Neural-network predictions for possibly hypothetical materials (not calculations):

ML-r²SCAN+rVV10 on a learned potential's paths gives arsenic interstitial migration in BaZnAs (space group P6_3/mmc, #194) (path: the easiest) a migration barrier of 0.53 eV.
ML-r²SCAN gives Al2Ge (space group P2_1/m, #11) a bulk modulus of 74 GPa.
ML-r²SCAN+rVV10 gives a (001)-oriented surface of BaMn4As2Te2 (space group I4/mmm, #139) a surface energy of 0.60 J/m2.
ML-r²SCAN predicts that BaCaGe (space group Pnma, #62) has a static permittivity of 29.7.
ML-HSE06 gives a mercury-on-vanadium antisite defect in Hg3V2O6 (space group C2/m, #12) (remark: further charges may be stable) a transition level above valence band (0/-1) of 0.76 eV.
ML-r²SCAN+rVV10 predicts that orthorhombic BaCu2Se2(001) covered by monoclinic Ni3Sn4(100) (remark: this method failed a lab check) has a work of separation of 1.99 J/m².
ML-RPBE predicts that a (100)-oriented surface of Li2Co3B (space group P4_332, #212) has an adsorption energy of H by RPBE of -0.63 eV.
ML-DD-RSH-CAM predicts that O vacancy in Ba2NiO3 (space group P-3m1) (remark: further charges may be stable) has a transition level above valence band (+1/0) of 3.20 eV.
ML-PBEsol predicts that Nb2NiSe4 (space group C2/m, #12) has a shear modulus of 51 GPa.
ML-r²SCAN+rVV10 predicts that BaSr2Li2PdSe3 (space group P2_1, #4) has a mean linear thermal expansion at 300 K of 16.8 ppm/K.
ML-r²SCAN+rVV10 predicts that the (100) surface of NbSbO5 (space group C2/c) has a surface energy of 1.05 J/m2.
ML-HSE06 predicts that Na5Te3 (space group I4/m) has an estimated band gap of 1.00 eV.
ML-BEEF-vdW gives ZrRh4Cd (space group F-43m) an estimated band gap of 0.00 eV.
ML-r²SCAN gives ZrNi2Si2/ZnTe(001) an interface energy of 1.11 J/m².
ML-r²SCAN+rVV10 predicts that the Cu(001)/Y2O3(110) interface (remark: this method failed a lab check) has a work of separation of 1.22 J/m².
ML-r²SCAN gives Cs5Sn3GeAu6 (space group Pm-3m, #221) an energy of formation of -0.34 eV/atom.